{"compound": "C4H5CdN3O6", "space_group": "P2_1/c, no. 14", "method": "ML-r2SCAN+rVV10", "formation energy per atom [eV atom⁻¹]": -0.7}
{"compound": "RuSbTe", "space_group": "P2_1/c, no. 14", "system": "N_Te center", "method": "ML-r2SCAN with HSE06 band edges", "remark": "further charges may be stable", "transition level ε(1-/0) measured from the VBM [eV]": 0.6}
{"compound": "orthorhombic BaSiN2 (010) with a cubic MgSe2 (100) overlayer", "method": "ML-r2SCAN+rVV10 with HSE06 band edges", "valence-band edge of the film above that of the substrate [eV]": -1.6}
{"compound": "Li2Mg2(SO4)3", "space_group": "Pbcn, no. 60", "system": "N_O center, in the growth that favours it most", "method": "ML-r2SCAN with HSE06 band edges", "remark": "further charges may be stable", "formation energy with the Fermi level at midgap [eV]": 2.6}